La2PdW3S14 in P-1, at T = 300 K by ML-r2SCAN+rVV10 → median speed (heat carriers) 1.77 km/s
LaMgAg2In2 in C2/c by ML-r2SCAN → cohesive energy 3.04 eV/atom
ThOSe in P4/nmm, H interstitial defect (H_i), optimal growth conditions for forming the defect by ML-r2SCAN with HSE06 band edges (remark: further charges may be stable) → formation energy with Fermi level at valence band top (charge +1) 1.04 eV
La4MgIn3 in I4/mmm by ML-r2SCAN → interband ε2 (3 eV) 10.3
Na2Ca(SO4)2 in R-3m by ML-r2SCAN → hole density of states mass 7.8 m_e
Ba2Cu2Ta2Te2O13 in C2/c by ML-r2SCAN → isochoric specific heat at 298 K 0.339 J/(g K)
Ba5Sb2PO in Cmc2_1 by ML-r2SCAN+rVV10 → cohesive energy with spin-orbit coupling 4.17 eV/atom
C40H28MnN2O6 in P-1 by ML-r2SCAN+rVV10 shifted to the HSE06 gap → refractive index at 589 nm 1.99
V3MoSe4 in P-42m by ML-HSE06 → lead of parallel spins over the best other order -58 meV per magnetic atom
La12Mg2Ni3Rh3 in Pnma by ML-r2SCAN → rms Fermi velocity 1.71 ×10⁵ m/s
Ca2Ni2Mg in Cmmm by ML-r2SCAN → Poisson ratio 0.278
Co2Cr3O8 in C2/m by ML-r2SCAN+U → largest spin moment within a sphere 2.55 μB